Predictions of a model fitted to DFT for materials that may not exist

Formula & Space group & Method & Im ε$_{inter}$ at ħω = 0.5 eV \\
\hline
Mg4InAu5 & P4/mmm & ML-r²SCAN & 78 \\
Pt2 Y1 & #164 & ML-r²SCAN & 44 \\
Co3 Zn5 & #139 & ML-r²SCAN & 37 \\
N2 Si1 V4 & #63 & ML-r²SCAN & 88 \\
Ge3 Ir4 Mg2 W1 & #115 & ML-r²SCAN & 39 \\
Au1 Cu4 Ni1 Pt10 Y3 & #160 & ML-r²SCAN & 95 \\
LaPd4Al8 & I4/mmm & ML-r²SCAN & 58 \\
As2 Cu2 O4 Te2 Y1 & #12 & ML-r²SCAN & 5 \\
Be3 Ca3 Ga10 Pd1 Zn6 & #189 & ML-r²SCAN & 89 \\
Ga2 La2 Rh1 & #127 & ML-r²SCAN & 58 \\
La3RhPd2InCu2 & Amm2 & ML-r²SCAN & 76 \\
Ge3 N1 Ta3 & #227 & ML-r²SCAN & 70 \\
Co35 Ga4 Ni1 Pd3 Si14 & #4 & ML-r²SCAN & 64 \\
Ag2 Cu1 Mg3 Y3 & #189 & ML-r²SCAN & 82 \\
Ni9 Sc2 Sr1 & #166 & ML-r²SCAN & 85 \\
B2 Ga1 Ru3 & #191 & ML-r²SCAN & 52 \\
Au1 Ge4 Ir3 Y2 & #115 & ML-r²SCAN & 67 \\
Pd4 Sn13 Sr3 & #223 & ML-r²SCAN & 117 \\
Cr1 La1 Ni1 & #12 & ML-r²SCAN & 60 \\
ScGaAg11 & C2/m & ML-r²SCAN & 112 \\
Ti3Fe3Mo28W14 & P-1 & ML-r²SCAN & 99 \\
Co8 Cu3 Ga1 Mg4 & #156 & ML-r²SCAN & 74 \\
Ta$_{2}$In$_{3}$H$_{2}$C$_{2}$N$_{3}$ & #164 & ML-r²SCAN & 6 \\
Al2 Cu2 Hf1 Ni2 Ti1 & #115 & ML-r²SCAN & 30 \\
Au4 La4 Si3 Ta1 Tc2 & #156 & ML-r²SCAN & 47 \\
Au1 Cs5 Ir1 O2 & #123 & ML-r2SCAN+rVV10 & 1.7 \\
V2NiIn & P4/mmm & ML-r²SCAN & 44 \\
YAu6Si2 & P4/mmm & ML-r²SCAN & 60 \\
Ag3 Cu1 La2 Y1 Zn1 & #21 & ML-r²SCAN & 88 \\
Ag1 Ca4 Zn3 & #166 & ML-r²SCAN & 34 \\
BaIrAlGa & R3m & ML-r²SCAN & 33 \\
NbCu10Ge4Au3N2 & P-6 & ML-r²SCAN & 75 \\